# Surrogate-model predictions (not simulated directly)

We ran ML-DFT-HSE06 on monoclinic AgF₄NaO₄V₂ (No. 4) and found that its high-frequency relative permittivity is 3.51. When non-crystalline 37Ga₂O₃–47.9ZnO–15.1SnO₂ (mol%) is calculated with ML-r²SCAN+rVV10 (remark: a learned potential made the glass), the formation energy per atom (E_form) is -1.84 eV/atom. We ran ML-r²SCAN+rVV10 with HSE06 band edges on Ta(110) on trigonal boria-type B₂O₃(01−11) and found that its n-type barrier height is 3.28 eV. We ran ML-r²SCAN+rVV10 with HSE06 band edges on the orthorhombic Pd₂B(010)/orthorhombic CaCl₂(010) contact (remark: this method failed a lab check) and found that its n-type barrier height is 3.22 eV. We ran an ML model of a dielectric-dependent hybrid + SOC on the β-Al₀.₇₅In₀.₅Ga₀.₇₅O₃/β-AlGaO₃ heterojunction, strained to β-Al₁.₅In₀.₅O₃ (010) (remark: this method failed a lab check) and found that its valence band step from β-AlGaO₃ to β-Al₀.₇₅In₀.₅Ga₀.₇₅O₃ is 0.06 eV. When the amorphous Sc₀.₇Bi₀.₃O₁.₅–4H-SiC interface is calculated with ML-r²SCAN with hybrid band edges (remark: a learned potential made the glass; this method failed a lab check), the CBO (Sc₀.₇Bi₀.₃O₁.₅ minus 4H-SiC) is -0.13 eV. We ran ML-DFT-r2SCAN on the (31-2) surface of ZrNbWN5 (C2/m) and found that its surface energy is 1.06 J/m^2. When the (170) surface of DyZnGaIr (Cmcm) is calculated with ML-DFT-r2SCAN, the surface energy is 1.33 J/m^2. When the point defect V_F in tetragonal LiYF₄ (YLF) (No. 125) is calculated with ML-DD-RSH-CAM (remark: further charges may be stable), the ε(+1/0) − E_v is 8.97 eV. We ran ML-HSE06 + SOC on the Hg₀.₁₈₇₅Zn₀.₈₁₂₅S₀.₂₅Se₀.₇₅/In₀.₇₅Al₀.₁₂₅Ga₀.₁₂₅As₀.₇₅Sb₀.₂₅ heterojunction, strained to Ge (001) (remark: this method failed a lab check) and found that its conduction band step from Hg₀.₁₈₇₅Zn₀.₈₁₂₅S₀.₂₅Se₀.₇₅ to In₀.₇₅Al₀.₁₂₅Ga₀.₁₂₅As₀.₇₅Sb₀.₂₅ is -0.11 eV. When a-Fe₆₅B₂₈Si₇ is calculated with ML-DFT-r2SCAN (remark: a learned potential made the glass), the formation energy per atom (E_form) is -0.05 eV/atom. We ran an ML model of a dielectric-dependent hybrid + SOC on β-Al0.75In0.25GaO3/β-Al1.5In0.25Ga0.25O3 on β-Al0.75Ga1.25O3(001) (remark: this method failed a lab check) and found that its valence band step from β-Al₁.₅In₀.₂₅Ga₀.₂₅O₃ to β-Al₀.₇₅In₀.₂₅GaO₃ is 0.27 eV. We ran ML-r²SCAN+rVV10 on orthorhombic CeO₄Rb₅ (No. 65) and found that its predicted band gap E_g is 0.00 eV. When the (11-20) surface of TiPO3 (R3c) is calculated with ML-RPBE, the RPBE-calculated oxygen adsorption energy ΔE_O* is -1.25 eV. We ran ML-r²SCAN+rVV10 with HSE06 band edges on monoclinic V₂O₅(001)/rhombohedral CuCrO₂(1-102) and found that its valence band step from CuCrO₂ to V₂O₅ is -1.50 eV. We ran ML-r²SCAN+D3 on amorphous Ga17Si8Te50S25 (remark: a learned potential made the glass) and found that its predicted energy gap excluding band tails is 1.16 eV. We ran ML-r²SCAN+U on Zn2Mn(PO4)2 (P21/c) (at 300 K) and found that its lattice thermal conductivity κ_l in the absence of isotopic disorder is 1.87 W/m-K. We ran ML-DFT-r2SCAN on SrMg2Ga2N4 (Cm) and found that its high-frequency relative permittivity is 5.39. We ran ML-DFT-r2SCAN on Mg5Rh2 (Ibam) and found that its formation enthalpy is -0.34 eV/atom. We ran ML-DD-RSH-CAM on the point defect Hᵢ in rhombohedral TbFeO₃ (terbium orthoferrite) (No. 148) (remark: further charges may be stable; 4f levels left out) and found that its ε(+1/0) − E_v is 3.79 eV. When rhombohedral Mo₂O₃ (molybdenum(III) oxide) (No. 167) is calculated with ML-r²SCAN+U (remark: without LO-TO splitting), the ω_max(Γ) is 647 cm^-1. We ran ML-HSE06 with spin-orbit coupling where it matters, averaged at 300 K, over all directions on triclinic O₁₂Sb₂W₃ (No. 2) and found that its average hole effective mass (HSE06) is 2.58 m_0. When monoclinic Co₃F₂₄MgPb₄ (No. 6) is calculated with ML-r²SCAN+U, the predicted band gap E_g is 0.71 eV. When orthorhombic CaAg(010) covered by orthorhombic TlF(100) is calculated with ML-r²SCAN+rVV10 (remark: this method failed a lab check), the work of separation is 0.65 J/m^2.